Output of a DFT surrogate for known or invented materials.

| formula | symmetry | case | functional | remark | result |
|---|---|---|---|---|---|
| ZrNCl monolayer in contact with Pb (111) | - | - | ML-r²SCAN+rVV10 with HSE06 band edges | this method failed a lab check | electron barrier 0.14 eV |
| I-42d CuAlSe2(110) on Fm-3m PbS(100) | - | - | ML-r²SCAN+rVV10 with HSE06 band edges | - | valence offset (film less substrate) -0.19 eV |
| amorphous Ta0.7Ge0.3O2.35 on 4H-SiC | - | - | ML-r²SCAN with hybrid band edges | a learned potential made the glass; this method failed a lab check | electron barrier 0.60 eV |
| Ba<sub>2</sub>GeS<sub>4</sub> | Pnma | at 300 K | ML-DFT-r2SCAN | - | isotopically pure lattice thermal conductivity 0.47 W/(m K) |
| Lu2SiO5 | C2/c | - | ML-DFT-r2SCAN | - | mean linear thermal expansion at 300 K 5.3 ppm/K |
| InSe monolayer in contact with Pb (111) | - | - | ML-r²SCAN+rVV10 | - | unrelaxed work of separation 0.35 J/m² |
| SrGeO<sub>3</sub>/Ba<sub>0.5</sub>Pb<sub>0.5</sub>Hf<sub>0.75</sub>Ti<sub>0.25</sub>O<sub>3</sub> heterojunction on a (001) NdScO<sub>3</sub> substrate | - | - | an ML model of a dielectric-dependent hybrid + spin-orbit coupling | this method failed a lab check | electron barrier from the first layer into the second 1.97 eV |
| Zr3Ge2Rh3 | I4/mmm | - | ML-DFT-r2SCAN | - | estimated band gap 0.00 eV |